Estimates for ideal, clean interfaces

| Compound | Functional | Remark | Interfacial work of separation [J/m^2] |
|---|---|---|---|
| Pmmn TaNi3(100) on I4/mmm Bi2O2Te(101) | ML-predicted r2SCAN+rVV10 | this method failed a lab check: work of separation | 2.13 |
| Tb (0001)/Na2Se (111) | ML-predicted r2SCAN+rVV10 | this method failed a lab check: work of separation | 0.6 |
| CoAl (110)/InP (110) | ML-predicted r2SCAN+rVV10 | this method failed a lab check: work of separation | 2.22 |
| Pbca HfO2(010) on Pnma YScO3(110) | ML-predicted r2SCAN+rVV10 | - | 3 |